Estimates, from a fitted model

Columns: ML-estimated bulk modulus B [GPa]; ML-estimated formation enthalpy [eV/atom]
Sn4YEuN7: 157, -0.53
FeOBr (space group No. 11): 33.2, -1.25
NiGeV: 163, -0.38
Al3Cd2: 65, 0.05
PdTaZrC: 199, -0.73
Al2.01SiO3.76F2.24H0.43: 134, -3.38
InZr2Se: 103, -0.99
CaRb2C2O6 (space group No. 166): 45.3, -2.24
Ti3Y2Er2O12: 174, -3.67
Ni3C4: 210, 0.21
TiGeO4: 215, -2.60
Ga2LiSbF10: 30.0, -2.76
Tb4H4Pt: 77, -0.81
Cu6Rb7F19: 45.9, -2.42
Al0.024Cu0.58In0.096Sn0.3: 90, -0.06
Sn3BaHI13: 10.2, -0.62
HoAgAs2: 85, -0.80
Ru0.1Te0.9O2: 51, -1.12
Sn4Sc2Na4O13: 122, -2.40
Mo3P7: 206, -0.52
GdRhNi (space group Pnma): 123, -0.57
N2Ta: 355, -0.83
NaCdCu2F7: 58, -2.23
TlBrO4: 25.9, -0.24